Values estimated by a neural network for real and hypothetical materials (not first-principles results).

Co29Pt11Cu6Ge2 in P3m1 was studied in ML-r2SCAN, where its bulk modulus equals 209 GPa.

Ni2Rh3 in Pnma was studied in ML-PBEsol, where its bulk modulus equals 259 GPa.